Machine-learning estimates, not calculations

We ran ML-estimated DFT-r2SCAN on Zn migration by the vacancy mechanism in ZrO2 (space group P21/c) (monoclinic, on Zr's site, paired with a vacancy of Zr, charge -6) and found that its migration barrier is 2.04 eV.